Estimates for ideal, clean interfaces

| crystal | method | remark | interfacial work of separation [J m⁻²] |
|---|---|---|---|
| hexagonal Sc2O2S(0001) on top of orthorhombic ScAlN2(100) [wurtzite (11-20)] | surrogate r2SCAN+rVV10 | - | 1.9 |
| polar orthorhombic ZrO2(100) on top of eulytine-type Bi4Ge3O12(110) | surrogate r2SCAN+rVV10 | - | 1.3 |
| cubic MgPd(110) on top of rhombohedral PtTe(0001) | surrogate r2SCAN+rVV10 | - | 1.3 |
| P213 CoSi(100) on Fm-3m KCl(100) | surrogate r2SCAN+rVV10 | this method failed a lab check: work of separation | 0.6 |